Estimated by a model fitted to DFT

We ran surrogate r²SCAN+rVV10 on Nb4O5(201) (P42/nmc) grown on Sn(101) (I41/amd) and found that its work of separation is 1.37 J/m².
We ran surrogate r²SCAN+rVV10 on ZrTe(10-10) (P-6m2) grown on PdAs2(100) (Pa-3) and found that its work of separation is 0.74 J/m².
When Pt(001)/TaN(001) (rock salt structure) is calculated with surrogate r²SCAN+rVV10 (remark: this method has passed no lab check, and failed one on pairs that react), the work of separation is 4.51 J/m².
We ran surrogate r²SCAN+rVV10 on Al3Sc(111)/Ti-terminated Ti3AlC2(0001) (312 MAX type) (remark: this method has passed no lab check, and failed one on pairs that react) and found that its work of separation is 3.59 J/m².
We ran surrogate r²SCAN+rVV10 on P63mc MoN(10-10) on I-4 Zr3Te(110) and found that its work of separation is 4.55 J/m².
We ran surrogate r²SCAN+rVV10 on Pnma Ru2Si(001) on Pnnm FeAs2(001) (remark: this method failed a lab check: work of separation) and found that its work of separation is 3.25 J/m².
We ran surrogate r²SCAN+rVV10 on SiC(110) (F-43m) grown on Ag3PSe4(010) (Pmn21) and found that its work of separation is 1.25 J/m².
We ran surrogate r²SCAN+rVV10 on MoO2(100) (P21/c) grown on V(110) (Im-3m) and found that its work of separation is 4.05 J/m².
We ran surrogate r²SCAN+rVV10 on Cmcm ScSi(111) on Fm-3m MgS(100) (remark: this method failed a lab check: work of separation) and found that its work of separation is 0.54 J/m².
When CuS(0001) (P63/mmc) grown on Rb2Se3(110) (Cmc21) is calculated with surrogate r²SCAN+rVV10 (remark: this method failed a lab check: work of separation), the work of separation is 0.48 J/m².
When Ag3Sn(100) (Pmmn) grown on Nb2B3(010) (Cmcm) is calculated with surrogate r²SCAN+rVV10, the work of separation is 2.79 J/m².
When P42/nmc ZrO2(101) on R-3 ScCl3(0001) is calculated with surrogate r²SCAN+rVV10, the work of separation is 0.33 J/m².